Learned estimates of DFT results for known or invented materials (not calculations)

## antimony sulfoiodide (space group Pnma)
ML-r²SCAN and r²SCAN+rVV10 results
static k value: 65.2

## Ba₂SrBe₃₆Cu₃ (space group Pm)
ML-r²SCAN results
E_f: 0.01 eV atom⁻¹